orthorhombic LaYO₃(100) grown on monoclinic SrBi₂O₄(100)
functional: ML-r2SCAN+rVV10 with HSE06 band edges
Ev(LaYO₃) - Ev(SrBi₂O₄): -0.54 eV

hexagonal MoTe₂(0001) grown on pyrochlore-type La₂Zr₂O₇(110)
functional: ML-r2SCAN+rVV10 with HSE06 band edges
Ev(MoTe₂) - Ev(La₂Zr₂O₇): 1.56 eV

F-43m AlSb(100) on I-42d CuInSe2(101), fit 2
functional: ML-r2SCAN+rVV10 with HSE06 band edges
Ev(AlSb) - Ev(CuInSe₂): 0.36 eV

hexagonal BN(0001) grown on orthorhombic Si₂N₂O(110), lattice match 2
functional: ML-r2SCAN+rVV10 with HSE06 band edges
Ev(BN) - Ev(Si₂N₂O): 0.52 eV

orthorhombic Sr₃GeO(100) grown on cubic Li₂S(111)
functional: ML-r2SCAN+rVV10 with HSE06 band edges
Ev(Sr₃GeO) - Ev(Li₂S): 3.62 eV

Fm-3m AgBr(100) on I41/amd BaCu2O2(001)
functional: ML-r2SCAN+rVV10 with HSE06 band edges
Ev(AgBr) - Ev(BaCu₂O₂): -0.29 eV

I41/a ZrGeO4(112) on Pa-3 RuTe2(100)
functional: ML-r2SCAN+rVV10 with HSE06 band edges
Ev(ZrGeO₄) - Ev(RuTe₂): -2.55 eV

cubic Ca₃BiN(100) grown on cubic AlP(110)
functional: ML-r2SCAN+rVV10 with HSE06 band edges
Ev(Ca₃BiN) - Ev(AlP): 1.90 eV

cubic RbH(110) grown on TiO₂(101) [I4₁/amd]
functional: ML-r2SCAN+rVV10 with HSE06 band edges
Ev(RbH) - Ev(TiO₂): 2.24 eV

trigonal Ge₂Sb₂Te₅(0001) grown on monoclinic LuNbO₄(010)
functional: ML-r2SCAN+rVV10 with HSE06 band edges
Ev(Ge₂Sb₂Te₅) - Ev(LuNbO₄): 3.73 eV

cubic KCl(100) grown on bixbyite Lu₂O₃(110)
functional: ML-r2SCAN+rVV10 with HSE06 band edges
Ev(KCl) - Ev(Lu₂O₃): -1.53 eV

cubic ZnTe(110) grown on GaN(0001) [P6₃/mmc]
functional: ML-r2SCAN+rVV10 with HSE06 band edges
Ev(ZnTe) - Ev(GaN): 1.19 eV

P42/mnm Bi2MgO6(100) on Fm-3m NaF(100)
functional: ML-r2SCAN+rVV10 with HSE06 band edges
Ev(Bi₂MgO₆) - Ev(NaF): 0.94 eV

zircon GdVO₄(100) grown on tetragonal ThOS(001)
functional: ML-r2SCAN+rVV10 with HSE06 band edges
remark: 4f levels left out
Ev(GdVO₄) - Ev(ThOS): -2.35 eV

B1 KF(100) grown on cubic Tl₂PtCl₆(100)
functional: ML-r2SCAN+rVV10 with HSE06 band edges
Ev(KF) - Ev(Tl₂PtCl₆): -1.40 eV

orthorhombic Bi₂O₂S(110) grown on zircon GdVO₄(110)
functional: ML-r2SCAN+rVV10 with HSE06 band edges
remark: 4f levels left out
Ev(Bi₂O₂S) - Ev(GdVO₄): 2.93 eV

orthorhombic LaOS(201) grown on TiO₂(101) [P4₂/mnm], lattice match 2
functional: ML-r2SCAN+rVV10 with HSE06 band edges
Ev(LaOS) - Ev(TiO₂): 2.10 eV

P63/mmc YSF(10-10) on Imma Zn2SnO4(101) [spinel (111)]
functional: ML-r2SCAN+rVV10 with HSE06 band edges
Ev(YSF) - Ev(Zn₂SnO₄): 0.03 eV

rhombohedral CsICl₂(011̄2) grown on tetragonal Ba₄As₂O(101)
functional: ML-r2SCAN+rVV10 with HSE06 band edges
Ev(CsICl₂) - Ev(Ba₄As₂O): -2.04 eV

orthorhombic In₄Se₃(010) grown on ilmenite-type CaSnO₃(0001)
functional: ML-r2SCAN+rVV10 with HSE06 band edges
Ev(In₄Se₃) - Ev(CaSnO₃): 2.87 eV

hexagonal ZnS(0001)A [4H polytype] grown on orthorhombic YF₃(101)
functional: ML-r2SCAN+rVV10 with HSE06 band edges
Ev(ZnS) - Ev(YF₃): 4.47 eV

trigonal MgAl₂C₂(0001) grown on orthorhombic perovskite BaTiO₃(010)
functional: ML-r2SCAN+rVV10 with HSE06 band edges
Ev(MgAl₂C₂) - Ev(BaTiO₃): 3.17 eV

tetragonal HgCdTe₂(112) [zincblende (110)] grown on spinel MgSc₂S₄(110), lattice match 2
functional: ML-r2SCAN+rVV10 with HSE06 band edges
Ev(HgCdTe₂) - Ev(MgSc₂S₄): 1.62 eV

Pna21 ZnCl2(010) on Fm-3m SrO(100)
functional: ML-r2SCAN+rVV10 with HSE06 band edges
Ev(ZnCl₂) - Ev(SrO): -1.80 eV

cubic KBr(100) grown on cubic CoCr₂O₄(110)
functional: ML-r2SCAN+rVV10 with HSE06 band edges
Ev(KBr) - Ev(CoCr₂O₄): -1.30 eV

orthorhombic YF₃(101) grown on cubic CdTe(110)
functional: ML-r2SCAN+rVV10 with HSE06 band edges
Ev(YF₃) - Ev(CdTe): -5.60 eV

cubic RbCl(100) grown on orthorhombic InBr(010)
functional: ML-r2SCAN+rVV10 with HSE06 band edges
Ev(RbCl) - Ev(InBr): -2.87 eV

tetragonal HgCdTe₂(100) [zincblende (110)] grown on rhombohedral AlF₃(112̄0)
functional: ML-r2SCAN+rVV10 with HSE06 band edges
Ev(HgCdTe₂) - Ev(AlF₃): 6.94 eV

Fm-3m BaTe(100) on Immm Sr2PdO3(001)
functional: ML-r2SCAN+rVV10 with HSE06 band edges
Ev(BaTe) - Ev(Sr₂PdO₃): 0.64 eV

monoclinic SrBi₂O₄(100) grown on monoclinic ScNbO₄(110)
functional: ML-r2SCAN+rVV10 with HSE06 band edges
Ev(SrBi₂O₄) - Ev(ScNbO₄): 1.00 eV

cubic ZnSe(111)A grown on rhombohedral YOF(011̄2), lattice match 2
functional: ML-r2SCAN+rVV10 with HSE06 band edges
Ev(ZnSe) - Ev(YOF): 2.94 eV

tetragonal CuGaSe₂(101) grown on tetragonal InGaAs₂(001) [zincblende (100)]
functional: ML-r2SCAN+rVV10 with HSE06 band edges
Ev(CuGaSe₂) - Ev(InGaAs₂): -0.56 eV